Machine-learning estimates, not calculations

## alpha-quartz GeO2, complex of an interstitial Mn atom and one F atom in place of a host O atom at nearest-neighbour separation
ML-estimated HSE06 results
remark: shallow levels aren't counted
transition level above valence band (0/-1): 5.37 eV

## w-AlN, nearest-neighbor pair of interstitial Li and Ti replacing an Al atom
ML-predicted HSE06 results
remark: shallow levels aren't counted
transition level above valence band (+2/+1): 2.8 eV

## c-In2O3, nearest-neighbour pair of P substituting for In and a single Sn atom replacing In
ML-estimated HSE06 results
neutral-state association energy: 0.22 eV

## wurtzite GaN (P63mc), nearest-neighbour configuration of a single N vacancy and the K-on-Ga substitution
ML-estimated HSE06 results
reaction energy gain for K_Ga(0) + v_N(+1) → K_Ga–v_N(+1): 3.22 eV

## 4H-SiC, nearest-neighbor pair of interstitial nickel and gold on the carbon site
ML-predicted HSE06 results
binding energy of the pair in charge state 0: 1.42 eV

## MgO (Fm-3m), C_Mg-F_O pair
ML-estimated HSE06 results
binding energy for C_Mg(-3) + F_O(+1) → C_Mg–F_O(-2): 2.38 eV

## silicon, one Ge atom in place of a host Si atom next to substitutional Pt on the Si site
ML-predicted HSE06 results
binding energy, neutral complex from neutral partners: 0.1 eV

## tetragonal ZrO2, Hf(i), q = +4
ML-HSE06 results
activation energy for migration: 2.69 eV